Surrogate-model predictions

{"formula": "CaF2-type nickel disilicide (110)/orthorhombic platinum monogermanide (001)", "xc": "surrogate r2SCAN+rVV10", "work of separation [J/m²]": 2}
{"formula": "cubic potassium hexachlorostannate (100)/tetragonal magnesium hydride (110)", "xc": "surrogate r2SCAN+rVV10", "work of separation [J/m²]": 0.3}
{"formula": "Im-3m Nb(110) on P6/mmm TiB2(10-12)", "xc": "surrogate r2SCAN+rVV10", "work of separation [J/m²]": 5.1}
{"formula": "Im-3m Ir3Ge7(100) on I4/mcm KN3(001)", "xc": "surrogate r2SCAN+rVV10", "remark": "this method failed a lab check: work of separation", "work of separation [J/m²]": 0.7}
{"formula": "cubic indium phosphide (100)/cubic germanium(100)", "xc": "surrogate r2SCAN+rVV10", "work of separation [J/m²]": 2.1}